Q: What does ML-r2SCAN+rVV10 shifted to the HSE06 gap give for YAgP2Se6 (P-31c)?
A: The refractive index for 589 nm light polarised parallel to the c-axis is 2.65.

Task: estimate the ML-r2SCAN shifted to the HSE06 gap result for Ba4As2P2PtO13 (P31m).
Answer: refractive index for 589 nm light polarised parallel to the c-axis 1.84

Q: What does ML-r2SCAN shifted to the HSE06 gap give for La₃FeAlTe₇ (P6₃)?
A: The refractive index for 589 nm light polarised parallel to the c-axis is 3.17.

Task: estimate the ML-r2SCAN shifted to the HSE06 gap result for GaO(OH) (gallium oxyhydroxide) (Pnma).
Answer: refractive index for 589 nm light polarised parallel to the c-axis 1.81